Estimated by a model fitted to DFT

Task: estimate the ML-estimated HSE06 result for Pd at a site normally held by Si and Pd on the Si sublattice side by side in Si-I.
Answer: stabilization energy of the pair in Pd_Si(0) + Pd_Si(+1) → Pd_Si–Pd_Si(+1) 1.19 eV

Q: What does ML-predicted HSE06 give for a nearest-neighbor pair of Ta in place of one Al atom and Mn on the Al site in wurtzite AlN (remark: shallow levels aren't counted)?
A: The ε(+3/+2) − E_V is 0.25 eV.

Task: estimate the ML-predicted HSE06 result for a nearest-neighbor pair of Cl at a C site and As at a Si site in 3C-SiC.
Answer: binding energy (positive if they attract) (between neutral defects) 0.91 eV

Task: estimate the estimated HSE06 result for the interstitial Ge atom in charge state -2 in litharge-type SnO.
Answer: migration enthalpy 1.01 eV